These calculated values have been blurred a little, so none is exact

β-Ga2O3, V_O-V_O pair by approximate HSE06 => defect-pair binding energy for v_O(0) + v_O(0) → v_O–v_O(0) 0.05 eV
monoclinic ZrO2 [P21/c], nearest-neighbor pair of Sc in place of one Zr atom and N on the O site by approximate HSE06 => ε(+1/-2) − E_V 2.03 eV
2H-WSe2, single O atom replacing Se as a nearest neighbour of Ta substituting for W by approximate HSE06 => stabilization energy of the pair in O_Se(0) + Ta_W(-1) + h⁺ → O_Se–Ta_W(0) 0.65 eV
CaF2, P atom at an interstitial site in the +5 charge state, fluorite-type by approximate HSE06 (remark: 7 of the search's elastic bands or relaxations gave no result, which could hide a lower path; In r2SCAN a form with the displaced host atom further from the guest, or the host further rearranged, lies up to 0.1 eV below the lowest compact form; In r2SCAN the search met a form with two or more host atoms on other elements' sites, 2.6 eV under the path's top) => activation energy for migration (in all three dimensions) 2.75 eV